Values estimated by a neural network for real and hypothetical materials (not first-principles results):

At the ML-r2SCAN+rVV10 level, the (130) surface of Cs2TiSeS2 [Cmcm] shows an ionization potential of 4.35 eV.

According to ML-r2SCAN+U, the (0 0 1) surface of ferric vanadate-II has an ionization potential of 7.23 eV.

At the ML-r2SCAN meta-GGA level, the (1 1 0) surface of sodium iodate [Pnma] shows an ionization potential of 6.70 eV.

According to ML-r2SCAN meta-GGA, the (0 0 1) surface of Ga4SnO8 [C2/m] has an ionization potential of 7.36 eV.

According to ML-r2SCAN meta-GGA, the (1 0 0) surface of Li3MgSiN3 [Pbca] has an ionization potential of 3.30 eV.

At the ML-r2SCAN meta-GGA level, the (1 0 1) surface of Be2Si7Se16 [I-42m] shows an ionization potential of 5.86 eV.

At the ML-r2SCAN+rVV10 level, the (2 0 -1) surface of Al4SnTe7S18 [C2/m] shows an ionization potential of 5.47 eV.

At the ML-r2SCAN+rVV10 level, the (0 0 1) surface of Pd2LiGaSe4 [I-42m] shows an ionization potential of 5.49 eV.

At the ML-r2SCAN+U level, the (0 0 1) surface of Sr4V2O9 [P21/m] shows an ionization potential of 4.53 eV.

According to ML-r2SCAN+U, the (1 0 1) surface of MgMnO3 [Pnma] has an ionization potential of 6.51 eV.

At the ML-r2SCAN+rVV10 level, the (010) surface of C6H10S2 [P21/c] shows an ionization potential of 5.06 eV.

At the ML-r2SCAN meta-GGA level, the (1 0 0) surface of LaMg2VN4 [Pmn21] shows an ionization potential of 3.78 eV.

At the ML-r2SCAN meta-GGA level, the (112) surface of Cs2MgCdP2 [P-4m2] shows an ionization potential of 2.80 eV.

At the ML-r2SCAN meta-GGA level, the (2 1 1) surface of Rb2BaP4O12 [I-4] shows an ionization potential of 6.54 eV.

According to ML-r2SCAN meta-GGA, the (0 0 1) surface of PdRu2Pb4SeO11 [C2/m] has an ionization potential of 4.68 eV.

According to ML-r2SCAN meta-GGA, the (0001) surface of NaInO2 [R-3m] has an ionization potential of 2.58 eV.